Properties predicted by machine learning for possibly hypothetical materials

When hexagonal V₄SiC₂As (P6̄m2) is calculated with ML-DFT (r2SCAN), the ΔE_f is -0.59 eV atom⁻¹.
We ran ML-r2SCAN+rVV10 on SiAs4S8 (F-43m) and found that its hole effective mass m_p* is 0.77 mₑ.
We ran ML-r2SCAN+rVV10 on a two-layer ZrTiTe₄ slab (remark: this method failed a lab check) and found that its work of separation W_sep is 0.343 J/m^2.
When migration of the O vacancy in cubic RbNaHfTeO₆ (F4̄3m) (ion charge: -2, path: the easiest) is calculated with ML-r2SCAN on a learned potential's paths, the migration barrier is 1.07 eV.
When amorphous As22K3Te61S14 is calculated with ML-r2SCAN+rVV10 (remark: a learned potential made the glass), the formation energy relative to the pure elements is 0.05 eV atom⁻¹.
When N incorporated on the Te sublattice in cubic BaMg(TeO₃)₂ (Pa3̄) is calculated with ML-r2SCAN with HSE06 band edges (remark: further charges may be stable), the E(0/−1) - E_VBM is 1.93 eV.
When the (100) surface of K2MgO2 (P42/ncm) is calculated with ML-DFT (r2SCAN), the ionization potential (IP) is 2.37 eV.
When the (110) tetragonal ordered Mg₀.₅Zn₀.₅Te surface (I4̄2d) is calculated with ML-RPBE, the RPBE ΔE_ads(*N) is 1.76 eV.